Estimates from a network trained on simulations.

compound; space group; case; theory; remark; result
rhombohedral LaMgNiAl; R3m, no. 160; -; ML-r2SCAN meta-GGA; -; modulus of rigidity (G) 27.2 GPa
junction between lanthanum scandate and potassium tantalate on SrZr₀.₂₅Sn₀.₇₅O₃(001); -; -; an ML model of a dielectric-dependent hybrid + spin-orbit coupling; this method failed a lab check; valence band offset ΔE_v (positive if lower in KTaO₃) -0.06 eV
amorphous Si60Ca34La6 oxynitride with 56% N; -; -; ML-r2SCAN+rVV10; a learned potential made the glass; energy of formation from the elements -2.12 eV/atom
tetragonal Sn₂SiO₆(110) slab; P4₂/mnm, no. 136; -; ML-r2SCAN+rVV10; -; VBM depth below vacuum 7.73 eV
monoclinic Ga₂InO₄; Cm, no. 8; -; ML-r2SCAN+U; -; electron effective mass 0.57 m0
tin selenide (111) [Cmcm]/hafnium oxide (110) [Pca2₁]; -; -; ML-r2SCAN+rVV10; this method failed a lab check; ideal work of separation (W_sep) 1.05 J/m^2
hexagonal KNdAs₃O₄F₅(101̄0) slab; P6₃mc, no. 186; -; ML-r2SCAN meta-GGA; -; surface energy 0.28 J/m^2
junction between SrHf₀.₇₅Ti₀.₂₅O₃ and lanthanum scandate on NaTaO₃(001); -; -; an ML model of a dielectric-dependent hybrid + spin-orbit coupling; this method failed a lab check; valence band offset ΔE_v (positive if lower in LaScO₃) -0.33 eV
BiMoTe; P4/nmm; (110) surface; ML-r2SCAN+rVV10; -; work function 4.35 eV
Bi2AuPb; P4/mmm; (111) surface; ML-r2SCAN meta-GGA; -; work function 4.05 eV
Mn4BeS5; I-4; (210) surface; ML-r2SCAN meta-GGA; -; VBM depth below vacuum 5.98 eV
monoclinic CsPS₃; P2₁, no. 4; -; ML-r2SCAN+rVV10; -; electron effective mass 1.37 m0